Machine-learning estimates for real and hypothetical materials (not first-principles results):

Within ML-r²SCAN+rVV10, In$_3$BiSe$_6$ (space group R3m, no. 160) is found to have a predicted band gap of 0.70 eV.

An aluminum vacancy defect (VAl) in Al$_2$ZnGeSe$_6$ (space group P2, no. 3) was studied in ML-HSE06 (remark: further charges may be stable), where its acceptor ionization energy (0/-) equals 0.90 eV.

Within ML-r2SCAN, Al$_{0.61}$C$_{0.39}$ glass (ρ = 2.569 g/cm³) (remark: a learned potential made the glass) is found to have a total dielectric constant (electronic + ionic) of 14.9.

Within ML-r2SCAN, CoRh3As4 (space group Pm) is found to have an incompressibility of 160 GPa.

Ga$_{0.58}$Si$_{0.37}$Ba$_{0.05}$O$_{1.66}$ glass was studied in ML-r²SCAN+rVV10 (remark: a learned potential made the glass), where its formation energy relative to the pure elements equals -2.43 eV/atom.

Within ML-r2SCAN, the (101) Zn$_4$CdS$_5$ surface (space group I$\bar{4}$, no. 82) is found to have an ionization potential of 6.34 eV.

Within ML-HSE06, Ni3MnCr2(PO4)6 (space group R3) is found to have a predicted band gap of 0.13 eV.

LiK$_2$Sb$_3$O$_9$ (space group Pn$\bar{3}$, no. 201) was studied in ML-r2SCAN, where its effective hole mass equals 11.8 m0.

the (110) AlAcCaO$_4$ surface (space group I4mm, no. 107) was studied in an ML model of the study of adsorption in HSE06+D4 (starting from r²SCAN's structures), where its H$_2$O adsorption energy (HSE06+D4) equals -1.21 eV.

Pa$_4$Li$_3$KO$_{12}$ (space group Pm, no. 6) was studied in ML-r2SCAN, where its ΔH$_f$ equals -3.36 eV/atom.

Within ML-r2SCAN, the (101) ReTb$_2$C$_2$ surface (space group Pnma, no. 62) is found to have an E$_{ad}$ of F using r²SCAN of -3.29 eV.

AgCoO$_2$(0001) grown on SrTiO$_3$(100), fit 4 was studied in ML-r²SCAN+rVV10 with HSE06 band edges, where its valence-band edge of AgCoO$_2$ above that of SrTiO$_3$ equals 1.56 eV.

Within ML-r²SCAN+rVV10, Pb$_2$In$_3$Tl$_3$Hf$_2$Cl$_{24}$ (space group P2/c, no. 13) is found to have a predicted band gap of 3.28 eV.

Within ML-r2SCAN, BaMg2Al6O12 (space group P-6) is found to have an incompressibility of 197 GPa.

Within ML-r2SCAN, PbLuCuSe3 (space group Cmcm) (remark: without LO-TO splitting) is found to have a highest optical phonon frequency at Γ of 190 cm^-1.

MnZr$_5$ (space group Cmmm, no. 65) was studied in ML-r2SCAN, where its average linear thermal expansion coefficient at 300 K equals 8.5 ppm/K.

the In$_{0.8125}$Al$_{0.125}$Ga$_{0.0625}$As/Cd$_{0.6875}$Zn$_{0.3125}$Se heterojunction grown on Hg$_{0.4375}$Mg$_{0.5625}$Se(001) was studied in ML-HSE06 + spin-orbit coupling (remark: this method failed a lab check), where its conduction-band edge of Zn$_{0.3125}$Cd$_{0.6875}$Se above that of In$_{0.8125}$Al$_{0.125}$Ga$_{0.0625}$As equals 0.18 eV.

Zn$_2$CoHf$_6$ (space group P$\bar{6}$2m, no. 189) was studied in ML-r2SCAN, where its incompressibility equals 122 GPa.

Within ML-r2SCAN, Rb2Na3F5 (space group Ibam) is found to have an electron effective mass m* of 0.55 m0.

the (11$\bar{2}$3) AuCa$_2$N surface (space group R$\bar{3}$m, no. 166) was studied in ML-r²SCAN+rVV10, where its surface energy γ equals 0.83 J/m^2.

the (001) Fe$_6$GeSb surface (space group Pmm2, no. 25) was studied in ML-RPBE, where its OH adsorption energy (RPBE) equals -0.07 eV.

Within ML-r²SCAN+U, the (100) TaFeBa$_4$Se$_8$ surface (space group Cmmm, no. 65) is found to have an ionization potential of 4.70 eV.

A tin atom occupying a tellurium lattice site (SnTe) in Sc$_2$TeSe$_2$ (space group C2/m, no. 12) was studied in ML-r²SCAN with HSE06 band edges (remark: further charges may be stable), where its acceptor ionization energy (0/-) equals 0.59 eV.

Within ML-r²SCAN+rVV10, the (001) surface of K2RaSnTe4 (space group I-42m) is found to have an ionization potential of 4.35 eV.

SeSr (space group C2, no. 5) was studied in ML-HSE06, where its ε$_∞$ equals 4.73.

Ni$_2$Li$_2$O$_3$ (space group I4$_1$/amd, no. 141) was studied in ML-r²SCAN and PBEsol+U, where its ε$_∞$ equals 5.67.

Within ML-r2SCAN, the (010) Al$_5$Mg$_7$Sr surface (space group Imm2, no. 44) is found to have an E$_{vac}$ − E$_F$ of 3.70 eV.

Within ML-PBEsol, Pt$_3$PdNi$_3$Cu$_4$Ga (space group Cmmm, no. 65) is found to have an incompressibility of 215 GPa.

Rb$_2$Te(110) grown on Hg$_2$GeSe$_4$(001) was studied in ML-r²SCAN+rVV10 with HSE06 band edges, where its valence-band edge of Rb$_2$Te above that of Hg$_2$GeSe$_4$ equals 0.24 eV.

Ta$_{0.68}$Te$_{0.32}$O$_{2.34}$ glass was studied in ML-r²SCAN+rVV10 (remark: a learned potential made the glass), where its material density equals 6.83 g/cc.

FeCaNaO$_2$F$_2$ (space group P4/nmm, no. 129) was studied in ML-r²SCAN+U, where its electron effective mass m* equals 16.6 m0.

VMgInO$_5$ (space group P2$_1$/c, no. 14) was studied in ML-r2SCAN, where its effective hole mass equals 5.0 m0.